Wherever a method is named below, the value is a machine-learned estimate of what it would give, not a calculation or measurement. Some random noise has been added.

The surrogate DFT-r2SCAN functional places the relaxed adhesion energy (work per area to split the interface, minimized over which surface keeps the impurity) for TiN (001) bonded to Mo-terminated Mo2B (001) with 3.3 atoms of N per square nanometre in between (remark: not checked against measurements) at 1.1 J/m^2.
For the (As_O + H_O) complex in ferroelectric orthorhombic hafnium oxide, surrogate DFT-HSE06 gives the binding energy (positive if they attract) (between neutral defects) as 0.4 eV.
Turning to a pair made of the Ni interstitial and the F interstitial in zinc-blende Si<sub>0.5</sub>Ge<sub>0.5</sub> (F-43m, alloy in an ordered configuration), the surrogate DFT-HSE06 binding energy (positive if they attract) (between neutral defects) amounts to 0.89 eV.
The predicted association energy (positive = bound) for neutral defects for a Br–Sc defect pair (Br(O)–Sc(i)) in B4 zinc oxide, using surrogate DFT-HSE06, is -0.9 eV.
What does surrogate DFT-r2SCAN give for the impurity-modified work of separation of the Rh (111)/CoSi (001) interface with Si at 9.4 atoms per nm² (remark: not checked against measurements)? about 2.2 J/m^2.
Evaluating the relaxed adhesion energy (work per area to split the interface, minimized over which surface keeps the impurity) for the TiN (001)/rutile-type TiO2 (100) interface with F at 0.10 monolayer coverage (remark: not checked against measurements) with surrogate DFT-r2SCAN gives 0.85 J/m^2.
The surrogate DFT-r2SCAN data give the work of separation after relaxation for the Al (001)/HfSi2 (111) interface with S at 9.2 atoms per nm² (remark: not checked against measurements) as 0.96 J/m^2.
With the surrogate r2SCAN+rVV10 functional, the interfacial work of separation for W (110)/LaAlO3 (11-20) with N at 9.9 atoms per nm² between film and substrate (remark: this method failed a lab check: a work of adhesion's change between two substrates) works out to 1.1 J/m^2.
This section concerns a missing yttrium atom next to a sodium interstitial defect in C-type yttrium sesquioxide, whose binding energy of the complex (neutral pair from neutral constituents, positive if bound) in surrogate DFT-HSE06 is 7.2 eV.
In surrogate DFT-HSE06, the binding energy (positive if they attract) (between neutral defects) associated with an interstitial gold atom neighboring strontium incorporated on the germanium sublattice (Au_i–Sr_Ge) in zincblende Si0.5Ge0.5 (#216, alloy with ordered site occupancy) is 2.7 eV.
Method: surrogate DFT-HSE06; property: binding energy for neutral defects (energy cost of separating the pair); structure: an Au_Al-Si_La pair in rhombohedral lanthanum aluminium oxide; value: 4.23 eV.
If you need the binding energy Eb (positive = bound) for neutral pair from neutral constituents for a vacancy of W next to interstitial Pt in 2H-WSe2 (P63/mmc), surrogate DFT-HSE06 gives 3.05 eV.
What does surrogate DFT-r2SCAN give for the segregation energy (best interface site versus semiconductor bulk, negative values favour pile-up) of an extra S atom between lattice sites where a-Si0.9Ge0.1O2 meets Si (100) (remark: an idealized interface; a learned potential made the glass)? -1.8 eV.
The table lists the surrogate DFT-HSE06 Eb (> 0 is attractive) for neutral defects for a nearest-neighbor Al(Si)–B(i) pair in beta-Si3N4 as about 5.9 eV.
